Ru contact on β-Ga2O3(001) | ML-r²SCAN | interface energy: 2.91 J/m²
ZrPd3 contact on Ga2AsSb(001) | ML-r²SCAN | interface energy: 0.86 J/m²
Y5Si3 contact on β-Ga2O3(001) | ML-r²SCAN | interface energy: -3.93 J/m²
Hf3Si2 on SiGe(001) | ML-r²SCAN | interface energy: 1.02 J/m²
Be5Au contact on AlSb(001) | ML-r²SCAN | interface energy: 0.98 J/m²
Ta3B4 contact on Ge(001) | ML-r²SCAN | interface energy: 1.77 J/m²
Ta2Se contact on 6H-SiC(0001) | ML-r²SCAN | interface energy: 1.32 J/m²
FeB4 contact on CdSe(0001) | ML-r²SCAN | interface energy: 1.80 J/m²
PdSi contact on c-BN(110) | ML-r²SCAN | interface energy: 3.60 J/m²
TiCu contact on 6H-SiC(0001) | ML-r²SCAN | interface energy: 1.07 J/m²
ErAu contact on InP(001) | ML-r²SCAN | interface energy: -0.48 J/m²
ScRh3 contact on InAlAs2(001) | ML-r²SCAN | interface energy: 0.00 J/m²
YSe contact on GaAs(001) | ML-r²SCAN | interface energy: -0.07 J/m²
Ho contact on GaN(000-1) | ML-r²SCAN | interface energy: -2.97 J/m²
Rh3Te2 on 6H-SiC(0001) | ML-r²SCAN | interface energy: 0.69 J/m²
ErPt3 on CdSe(10-10) | ML-r²SCAN | interface energy: 0.44 J/m²